Surrogate-model predictions

Task: estimate the ML-r²SCAN+rVV10 result for Ccce AuSn4 (001) on P-3m1 Ti2O (10-10).
Answer: work of interfacial separation 3 J/m²

Task: estimate the ML-r²SCAN+rVV10 result for I4/mmm Sr2ZnN2 (001) on P4/nmm NdSF (001).
Answer: work of interfacial separation 1 J/m²

Task: estimate the ML-r²SCAN+rVV10 result for Fd-3m LaMg2(100) on I4/mcm Mo2B(001).
Answer: work of interfacial separation 2.8 J/m²

Task: estimate the ML-r²SCAN+rVV10 result for Pm-3n Nb3Te (111) on C2/c SrSiO3 (10-1) (remark: this method failed a lab check: work of separation).
Answer: work of interfacial separation 1.1 J/m²

Task: estimate the ML-r²SCAN+rVV10 result for Fm-3m YH2 (111) on R-3m RbSmS2 (0001) (remark: this method failed a lab check: work of separation).
Answer: work of interfacial separation 0.1 J/m²

Task: estimate the ML-r²SCAN+rVV10 result for I4_1/a CaZnF4 (112) on F-43m GaP (111)B.
Answer: work of interfacial separation 0.8 J/m²

Q: What does ML-r²SCAN+rVV10 give for Fm-3m SrO (100) on R-3m RbHoS2 (10-14)?
A: The work of interfacial separation is 0.6 J/m².

Task: estimate the ML-r²SCAN+rVV10 result for the Sn (100)/SiC (110) (zinc blende type) interface (remark: this method failed its lab check).
Answer: work of separation (WoS) 1.8 J/m²

Task: estimate the ML-r²SCAN+rVV10 result for Fm-3m RaF2 (111) on I4/mmm Bi2O2Se (101).
Answer: work of interfacial separation 0.7 J/m²

Task: estimate the ML-r²SCAN+rVV10 result for Pm-3n V3Sb (110) on P6_3/mmc Ti (0001).
Answer: work of interfacial separation 4.9 J/m²

Task: estimate the ML-r²SCAN+rVV10 result for P-6m2 WC (11-20) on P-3m1 Ni2In3 (10-10).
Answer: work of interfacial separation 3.4 J/m²

Task: estimate the ML-r²SCAN+rVV10 result for Pm-3m ZrRu (100) on I-42m Zr3GeO8 (001) (remark: this method failed a lab check: work of separation).
Answer: work of interfacial separation 3.9 J/m²